Learned estimates of DFT results for possibly hypothetical materials.

CaCd2Te3 in Pmm2, temperature: 300 / ML-r2SCAN / average lattice thermal conductivity κL at 300 K without isotope scattering (Boltzmann transport equation, r2SCAN) 1.54 W/mK
YZnZr (10-10) in P63/mmc / ML-r2SCAN / work function Φ 3.23 eV
CaHf0.25Sn0.75O3–K0.5Ag0.5SbO3 heterointerface on AgNbO3(001) / an ML model of a dielectric-dependent hybrid with spin–orbit coupling (remark: this method failed a lab check) / VBO (CaHf0.25Sn0.75O3 − K0.5Ag0.5SbO3) -1.09 eV
amorphous Te72La28 oxide / ML-r2SCAN (remark: a learned potential made the glass) / total dielectric constant (electronic + ionic) 18.4
ZrC(100) contact to monolayer SnSe2 / ML-r²SCAN+rVV10 with HSE06 band edges (remark: this method failed a lab check) / ΦBn 0.02 eV
(Ce,Tl)Ox-inserted amorphous SiO2/HfO2 (inserted cations: 75% Ce, 25% Tl) / ML-r2SCAN (remark: a learned potential made the glass; this method failed a lab check; the HfO2 is largely crystalline) / threshold-voltage change (ΔVTH) -0.573 V
AgLiS in Fddd / ML-r2SCAN (remark: without LO-TO splitting) / highest Γ-point phonon frequency 373 1/cm
Re(0001) deposited on anti-rutile-structured Ti2N(101) / ML-r²SCAN+rVV10 (remark: this method failed a lab check) / work of separation (WoS) 3.71 J/m2